formula  space group  case  theory  remark  result
CdInAsS  #160  Sn_{In} center  ML-r²SCAN+rVV10 with HSE06 band edges  further charges may be stable  (0/-) acceptor level above the valence band 1.24 eV
LiMg2GaSe4  #121  In_{Mg} center  ML-HSE06 hybrid DFT  further charges may be stable  (+/0) donor level above the valence band 2.94 eV
Y2ScIn3Te6 (30-31)  #176  -  an ML model of the study of adsorption in HSE06 (starting from r²SCAN's structures)  -  E_ad of O using HSE06 -0.41 eV
NaH  #194  -  ML-r2SCAN meta-GGA  -  static dielectric constant 6.9
Bi  R-3m  dilute Te solute  ML-r²SCAN+rVV10  -  solution energy relative to the elemental solute -0.10 eV
InI(001) with a LiO(0001) overlayer  -  -  ML-r²SCAN+rVV10 with HSE06 band edges  -  valence-band edge of LiO above that of InI -0.42 eV
TaC(001) (rock salt structure)–Fe(110) interface  -  -  ML-r²SCAN+rVV10  this method failed a lab check  interfacial cleavage energy 3.42 J m⁻²
Li12N2Br2F8 (110)  #14  -  ML-r²SCAN+D4  -  E_surf 0.42 J m⁻²
amorphous 25.8Al2O3–39SiO2–35.2HfO2 (mol%)  -  -  ML-r²SCAN+rVV10  a learned potential made the glass  energy of formation -3.26 eV atom⁻¹
NaUH2Cl8  P-1  -  ML-r²SCAN+rVV10  -  m_e* 18.8 m_0
Sc6AsN2O3  C2/m  -  ML-r2SCAN meta-GGA  -  estimated band gap 0.00 eV
Mn3AlAs3  I-4m2  (112) surface  an ML model of the study of adsorption in HSE06 (starting from r²SCAN+rVV10's structures)  -  adsorption energy E_ads of CO calculated with the HSE06 hybrid functional -0.87 eV
film of largely disordered LuZn on a-HfO2  -  -  ML-r2SCAN meta-GGA  a learned potential made the glass; this method failed a lab check  effective work function (EWF) 3.40 eV
MgO (111)  #225  from the bulk band edges  ML-HSE06 hybrid DFT  -  VBM depth below vacuum 5.25 eV
Cs4Be2Al2Si2S11  P1  -  ML-HSE06 hybrid DFT  -  estimated band gap 4.38 eV
Ca5P2O2  #69  -  ML-r²SCAN+rVV10  -  m_e* 0.44 m_0